Estimates, from a fitted model

# ML-estimated band gap [electron volts]; ML-estimated indentation hardness [GPa]; ML-estimated bulk modulus [GPa]
Cs2AgBi0.7Sb0.3Br6 (Fm-3m) = 2.14, 0.74, 23.5
CdTbKTe3 = 1.76, 1.19, 22.5
KAu0.95Cu0.05S = 2.38, 0.84, 18.2
CuTb2RbS4 = 1.96, 2.85, 58
Cu0.16Ag0.84I = 2.78, 0.410, 25.2
Ga4GeTe3 = 1.04, 2.30, 39.4
CdKSb = 0.33, 1.21, 25.2
In1.95Sc0.05O3 = 3.47, 8.7, 180